At the ML-r²SCAN level, Ti6RhC4(010) surface (#63) shows a work function of 4.2 eV.
At the ML-r²SCAN+rVV10 level, Sr3Au2 (#148) shows a shear modulus of 12 GPa.
At the ML-r²SCAN with HSE06 band edges level, a strontium antisite on the tin site in SrMgSiSnN4 (#82) (growth conditions giving the lowest defect formation energy) (remark: further charges may be stable) shows a formation energy with Fermi level in mid gap of 3.9 eV.
According to ML-r²SCAN+rVV10 with HSE06 band edges, P63/mmc MnBi(10-10) on Pmc21 AlGaN2(010) [wurtzite (10-10)] (remark: this method failed a lab check) has an electron barrier of 1.9 eV.